KScMo6W6S26 in P21, Sc on S's site | ML-r2SCAN with HSE06 band edges (remark: further charges may be stable) | (0/-) level relative to the valence band maximum: 1.22 eV
β-Al0.75In0.5Ga0.75O3/β-Ga2O3 on β-Al0.75In0.5Ga0.75O3(010) | an ML model of a dielectric-dependent hybrid + SOC (remark: this method failed a lab check) | valence-band edge of β-Al0.75In0.5Ga0.75O3 above that of β-Ga2O3: -0.02 eV
amorphous 41.8Al2O3-34GeO2-24.1SiO2 (mol%) | ML-r2SCAN with HSE06's shift (remark: a learned potential made the glass; this method failed a lab check) | estimated optical band gap (Tauc): 4.94 eV
Co2Sn3 in No. 121, neutral Sn vacancy (VSn), Sn-rich | ML-r2SCAN | defect formation enthalpy ΔHf: 1.30 eV
Cd3InGaAs2Se2S in No. 8, Cd vacancy (VCd) | ML-HSE06 (remark: further charges may be stable) | (+/0) level relative to the valence band maximum: 0.18 eV
Bi (0001)/1L-Bi2Se3 contact | ML-r2SCAN+rVV10 | work of adhesion W_adh for rigid separation: 0.34 J m⁻²
As dissolved in Au at 550 K | ML-r2SCAN | grain-boundary segregation free energy ΔG_seg: -0.39 eV
Ba4Si2Bi5 in P2/m, (100) surface | ML-r2SCAN+rVV10 | E_vac − EF: 3.68 eV
MgGeAs2 (001) (I-42d)/CaZn2As2 (10-11) (P-3m1) interface | ML-r2SCAN+rVV10 (remark: this method failed a lab check) | W_sep: 0.75 J m⁻²
KTa0.5Nb0.5O3/YSc0.5Lu0.5O3 on NaTaO3(001) | an ML model of a dielectric-dependent hybrid + SOC (remark: this method failed a lab check) | conduction-band edge of YSc0.5Lu0.5O3 above that of KTa0.5Nb0.5O3: 3.76 eV
CsMgCl3 in Pm-3m | ML-HSE06 | estimated Eg: 5.81 eV
Na8Li4Zn3H9N9 in C2/c | ML-r2SCAN | E_form: -0.37 eV per atom
W3In on amorphous Al2O3 | ML-r2SCAN (remark: a learned potential made the glass) | work of adhesion Wad for rigid separation: 0.77 J m⁻²
amorphous 29.9Ta2O5-24.7WO3-24.7TiO2-20.8BaO (mol%) | ML-r2SCAN with HSE06's shift (remark: a learned potential made the glass; this method failed a lab check) | estimated optical band gap (Tauc): 4.28 eV
Ag16Al15BSe8S24 in P1 | ML-DD-r2SCANH with spin-orbit coupling | estimated Eg: 3.31 eV
V3Pt on top of SiO2 | ML-r2SCAN (remark: a learned potential made the glass) | work of adhesion Wad for rigid separation: 1.64 J m⁻²
In0.5Ga0.5As0.9375Sb0.0625/Hg0.125Zn0.375Mg0.5Se on InP(001) | ML-HSE06 + SOC (remark: this method failed a lab check) | valence-band edge of In0.5Ga0.5As0.9375Sb0.0625 above that of Hg0.125Zn0.375Mg0.5Se: 1.20 eV
BaSnF6 (10-10) (R-3)/ZrS3 (001) (P21/m) interface | ML-r2SCAN+rVV10 (remark: this method failed a lab check) | W_sep: 0.22 J m⁻²
Sc2Cr2C3 in No. 12, (201) facet | ML-r2SCAN | surface formation energy: 1.99 J m⁻²
ScGaO3 in No. 161 | ML-r2SCAN | static dielectric constant κ: 17.7
HfTaO3N in No. 38, (010) facet, from the bulk band edges | ML-r2SCAN | ionization potential: 7.16 eV
Sr2BeSb2 in No. 62, (011) facet | ML-r2SCAN+rVV10 | ionization potential: 3.22 eV
La2CaO4 in P21/c, temperature: 300 | ML-r2SCAN | lattice contribution to the thermal conductivity at 300 K (directional average, single isotope per element, r2SCAN + BTE): 1.83 W/(m·K)
NaSiH2F8 in No. 66 | ML-HSE06 | estimated Eg: 6.39 eV
BSF in No. 6 | ML-HSE06 | estimated Eg: 4.67 eV
ordered CdSe0.8S0.2 in No. 160, (11-20) facet | ML-r2SCAN+rVV10 | ionization potential: 6.05 eV
LiZr7Zn8 in No. 63, (110) facet | ML-r2SCAN | surface formation energy: 1.67 J m⁻²
spinel ZnSc2S4, Li substituting for Zn (LiZn) | ML-HSE06 (remark: further charges may be stable) | (0/-) level relative to the valence band maximum: 0.01 eV
Hf (0001) on top of LaAlO3 (10−10) | ML-r2SCAN+rVV10 (remark: this method failed a lab check) | W_sep: 1.96 J m⁻²
MgMnTe in No. 15, (010) facet, from the bulk band edges | ML-HSE06 | ionization potential: 4.95 eV
Na2O2S in No. 164, antisite O on the S sublattice (OS) | ML-HSE06 (remark: further charges may be stable) | (0/-) level relative to the valence band maximum: 2.91 eV
ordered W0.5Mo0.5SeS in No. 187, H in an interstitial position (H(i)) | ML-HSE06 (remark: further charges may be stable) | (+/0) level relative to the valence band maximum: 1.14 eV